Estimates from a network trained on simulations for possibly hypothetical materials (not simulated directly)

compound, theory, remark, Schottky barrier Φ_n [eV]
FePt(001)/GdScO3(001) interface, ML-r²SCAN+rVV10 with HSE06 band edges, this method failed a lab check; 4f levels left out, 2.58
Nb3B4(101)/SnF3(100) interface, ML-r²SCAN+rVV10 with HSE06 band edges, this method failed a lab check, 1.12
Ru7B3(0001)/SrN6(001) interface, ML-r²SCAN+rVV10 with HSE06 band edges, this method failed a lab check, 2.19
V5Si3(100)/Bi2Se3(0001) interface, ML-r²SCAN+rVV10 with HSE06 band edges, this method failed a lab check, -0.48
Cu(100)/NiSi3P4(100) interface, ML-r²SCAN+rVV10 with HSE06 band edges, this method failed a lab check, 0.58
"Ni2Si(101)/YTaO4(010) interface, coincidence cell 3", ML-r²SCAN+rVV10 with HSE06 band edges, this method failed a lab check, 0.99
NdSb(100)/rhombohedral Ga2O3(0001) interface, ML-r²SCAN+rVV10 with HSE06 band edges, this method failed a lab check; 4f levels left out, 0.74
NbTe2(20-1)/As2SO6(001) interface, ML-r²SCAN+rVV10 with HSE06 band edges, this method failed a lab check, 2.84
"In(110)/InF3(10-14) interface, coincidence cell 2", ML-r²SCAN+rVV10 with HSE06 band edges, this method failed a lab check, 0.96
Pnma IrSi(101) on I-42m Cu2HgGeS4(110), ML-r²SCAN+rVV10 with HSE06 band edges, this method failed a lab check, 0.34
Pnma SrRuO3(010) on P-3m1 CaMg2As2(0001), ML-r²SCAN+rVV10 with HSE06 band edges, this method failed a lab check, 1.40
"PtSn2(110)/GeSb2Te4(0001) interface, coincidence cell 2", ML-r²SCAN+rVV10 with HSE06 band edges, this method failed a lab check, -0.01
Ir(111)/ZnO(10-10) interface, ML-r²SCAN+rVV10 with HSE06 band edges, this method failed a lab check, 0.47
TiW(100) [bcc (100)]/CaF2(110) interface, ML-r²SCAN+rVV10 with HSE06 band edges, this method failed a lab check, 2.17
ScB2(11-20)/SiC2N4(110) interface, ML-r²SCAN+rVV10 with HSE06 band edges, this method failed a lab check, 2.57
P63/mmc Ru(0001) on Fm-3m Na2O(111), ML-r²SCAN+rVV10 with HSE06 band edges, this method failed a lab check, 2.71